Properties predicted by machine learning for real and hypothetical materials (not first-principles results):

According to ML-r2SCAN+U, the orthorhombic NiMn3O7 (011) surface (Pmmn) (from the bulk band edges) has a VBM depth below vacuum of 7.26 eV.
At the ML-HSE06 hybrid DFT level, the tetragonal Tl4Au6Se5 (001) surface (P-4m2) (from the bulk band edges) shows a VBM depth below vacuum of 4.76 eV.
According to ML-r2SCAN+U, the triclinic VO(SO4)·6H2O (112) surface (P-1) (from the bulk band edges) has a VBM depth below vacuum of 6.27 eV.
At the ML-r2SCAN meta-GGA level, the hexagonal NaNd3GeSe7 (10-10) surface (P6_3) (from the bulk band edges) (remark: 4f levels left out) shows a VBM depth below vacuum of 4.99 eV.
According to ML-r2SCAN meta-GGA, the tetragonal Y2TiWO8 (110) surface (I-4) (from the bulk band edges) has a VBM depth below vacuum of 6.84 eV.
At the ML-r2SCAN+rVV10 level, the orthorhombic Fr2VCl5 (100) surface (Pnma) (from the bulk band edges) shows a VBM depth below vacuum of 5.03 eV.
At the ML-r2SCAN meta-GGA level, the monoclinic Ac3ScBiSb3O12 (100) surface (C2/m) (from the bulk band edges) shows a VBM depth below vacuum of 4.84 eV.
At the ML-HSE06 hybrid DFT level, the triclinic FeRuMnO7 (010) surface (P-1) (from the bulk band edges) shows a VBM depth below vacuum of 7.95 eV.